Surrogate-model predictions

According to ML-DFT-r2SCAN, NaLi8NS3 (space group P-42m) has a hole mass of 1.87 m_e.
At the ML-r2SCAN+rVV10 level, C6H16I2Ru2Pd (space group C2/c) shows a hole mass of 8.7 m_e.
According to ML-r2SCAN+rVV10, C$_{16}$H$_{13}$BrFNO (space group #2) has a hole mass of 9.3 m_e.
At the ML-r2SCAN+U+rVV10 level, CuCa3H8 (space group Pc) shows a hole mass of 1.95 m_e.
According to an ML model of a calculation of effective masses (r2SCAN on HSE06's structure, without spin-orbit coupling), Sr₃GaWO₇ (space group I4mm, tetragonal) has a mean hole mass of 2.39 mₑ.
At the ML-r2SCAN+rVV10 level, Ba8CaP6 (space group R-3) shows a hole mass of 0.73 m_e.
According to ML-DFT-r2SCAN, Dy3NSe3 (space group Pnma) has a hole mass of 0.88 m_e.
At the ML-DFT-r2SCAN level, PbAg$_6$O$_4$ (space group #52) shows a hole mass of 2.20 m_e.
At the ML-DFT-r2SCAN level, Sn$_2$V$_2$O$_7$ (space group #12) shows a hole mass of 3.11 m_e.
At the ML-DFT-r2SCAN level, Ag16SnPd7O24 (space group Amm2) shows a hole mass of 2.77 m_e.
According to ML-DFT-r2SCAN, Mg$_4$In$_2$O$_6$(O$_2$) (space group #1) has a hole mass of 7.0 m_e.
According to ML-DFT-r2SCAN, Y3Ga5SiO14 (space group P3) has a hole mass of 8.2 m_e.
At the ML-DFT-r2SCAN level, BaSnSiO4 (space group P212121) shows a hole mass of 2.30 m_e.
According to ML-r2SCAN+U, MgVSiO5 (space group P1) has a hole mass of 7.8 m_e.
According to ML-r2SCAN+rVV10, Cs$_3$K$_3$BaBr$_8$ (space group #166) has a hole mass of 5.9 m_e.
According to ML-r2SCAN+rVV10, Ba$_3$SnAs$_4$ (space group #62) has a hole mass of 0.68 m_e.